Crystal  Symmetry  System  Functional  Remark  Result
Ru  R-3m  dilute In solute  ML-r2SCAN+rVV10  -  heat of solution from its element 0.95 eV
ZnYAsO  P4/nmm, tetragonal  Sn on the As site  ML-r2SCAN with HSE06 band edges  further charges may be stable  transition level above valence band (0/-1) 0.40 eV
monolayer Sb2Te3 on NbC(100)  -  -  ML-r2SCAN+rVV10  -  unrelaxed work of separation 0.68 J/m²
USc6C2SN10  P2, monoclinic  S vacancy  ML-HSE06 hybrid DFT  further charges may be stable  transition level above valence band (0/-1) 2.02 eV
ScRh3Al  C2/m  (100) surface  ML-r2SCAN meta-GGA  -  surface energy 2.04 J/m2
amorphous SiBPbOxNy (Si:B:Pb = 56:35:9, O:N = 94:6)  -  -  ML-r2SCAN meta-GGA  a learned potential made the glass  static dielectric constant 4.99
Cs2Sc2ZrSe6  C2/m  -  ML-r2SCAN+rVV10  -  formation energy -1.83 eV/atom
BiNpZr4PuAc2S13  Cmcm, orthorhombic  -  ML-r2SCAN meta-GGA  -  formation energy -1.93 eV/atom
orthorhombic CaZrO3(001) on orthorhombic MoO3(100)  -  -  ML-r2SCAN+rVV10  this method failed a lab check  work of separation 0.46 J/m²
ordered MnInTe1.5Se0.5  C2, monoclinic  F on the Te site, in the growth that favours it most  ML-r2SCAN+rVV10 with HSE06 band edges  further charges may be stable  formation energy with Fermi level in mid gap 1.54 eV
amorphous La0.85Zr0.15O1.575  -  -  ML-r2SCAN meta-GGA  a learned potential made the glass  static dielectric constant 26.6
Pnma NiSi(001) on Pbcn BiVO4(001)  -  -  ML-r2SCAN+rVV10 with HSE06 band edges  this method failed a lab check  electron barrier 0.39 eV
SrHgSe2  R-3m  -  ML-HSEsol  -  predicted band gap 2.68 eV
lead in platinum at 600 K  -  -  ML-r2SCAN meta-GGA  -  free energy of segregation to grain boundaries -0.58 eV
Gd3CuSnS7  P63  (10-10) surface, from the bulk band edges  ML-HSE06 hybrid DFT  -  ionization energy 6.25 eV
amorphous Si0.6Hf0.31Sr0.09O1.91  -  -  ML-r2SCAN meta-GGA  a learned potential made the glass  static dielectric constant 7.8
Ba2BiIrO6  Fm-3m  -  ML-HSE06 hybrid DFT  -  predicted band gap 0.83 eV
(01-12)-oriented CrPO3 surface  R3, rhombohedral  -  ML-r2SCAN+U  -  ionization energy 5.52 eV
amorphous Ge17In5Se78  -  -  ML-r2SCAN meta-GGA  a learned potential made the glass  static dielectric constant 9.2
NiFe2InAl4La2  P-3m1, trigonal  -  ML-r2SCAN meta-GGA  -  plasma frequency 2.20 eV
(10-1)-oriented AlPdLi3 surface  P21/m, monoclinic  -  ML-r2SCAN meta-GGA  -  work function 2.99 eV
Pd(001) on a LiCl(110) substrate  -  -  ML-r2SCAN+rVV10  this method failed a lab check  work of separation 0.78 J/m²
Ga7AlP8  F-43m  Al migration by the interstitial mechanism, charge: 3, path: the easiest  ML-r2SCAN+rVV10 on a learned potential's paths  -  migration barrier 1.25 eV
I-42d CuBS2(110) on Pnma GdScO3(110)  -  -  ML-r2SCAN+rVV10 with HSE06 band edges  4f levels left out  valence offset (film less substrate) 1.94 eV